Estimated by a model fitted to DFT

{"compound": "P-1 CaGe2O5(010) covered by Im-3m Na(110)", "method": "surrogate r²SCAN+rVV10", "remark": "this method failed a lab check: work of separation", "work per unit area to separate the interface into two free surfaces [J/m²]": 0.74}
{"compound": "P-3m1 Ti2O(01-11) covered by I4/m Hf5Te4(110)", "method": "surrogate r²SCAN+rVV10", "work per unit area to separate the interface into two free surfaces [J/m²]": 1.9}
{"compound": "Fm-3m NaBr(100) covered by Fm-3m Cu(100)", "method": "surrogate r²SCAN+rVV10", "remark": "this method failed a lab check: work of separation", "work per unit area to separate the interface into two free surfaces [J/m²]": 0.45}
{"compound": "F-43m VFeSb(110) covered by I41/amd BaCu2O2(001)", "method": "surrogate r²SCAN+rVV10", "work per unit area to separate the interface into two free surfaces [J/m²]": 1.63}